# Values estimated by a neural network for materials that may not exist

With ML-r²SCAN+rVV10 shifted to the HSE06 gap, we obtain for GeI8Mg3 [P6_322] a long-wavelength birefringence of 0.052.